Surrogate-model predictions (not first-principles results):

DyTaO4 (dysprosium tantalate) (C2/c) (temperature: 300 K) was studied in ML-r2SCAN, where its % of heat-carrying phonon scattering from 4ph processes equals 5.30.